Neural-network predictions (not first-principles results).

## Mg₂Ir₃Sb₂ (space group R3m)
ML-r2SCAN results
daylight transmission at 10 nm thickness: 28.7 %

## film of fluorite-type PrH₂(111) on zircon-type YVO₄(100)
ML-r²SCAN+rVV10 results
potential step due to the interface dipole: -1.54 eV